These calculated values have been blurred a little, so none is exact

compound	symmetry	case	functional	remark	result
silicon	-	Pt_Si substitutional defect in the first coordination shell of Al substituting for Si	approximate HSE06	-	binding energy (positive if they attract) (Al_Si(-1) + Pt_Si(+1) → Al_Si–Pt_Si(0)) 0.98 eV
monoclinic HfO2	P21/c	O monovacancy as a nearest neighbour of the S-on-O substitution	approximate HSE06	a level of S_O–v_O may be missing	binding energy (positive if they attract) (S_O(0) + v_O(+2) → S_O–v_O(+2)) 1.51 eV
zinc-blende InP	-	single H interstitial immediately neighbouring the S_P substitutional defect	approximate HSE06	-	Fermi-level-dependent binding energy at mid-gap 0.06 eV
4H-SiC	-	Ge at a site normally held by Si with Sc on the Si sublattice as its nearest neighbour	approximate HSE06	-	binding energy (positive if they attract) (Ge_Si(0) + Sc_Si(0) → Ge_Si–Sc_Si(0)) -0.08 eV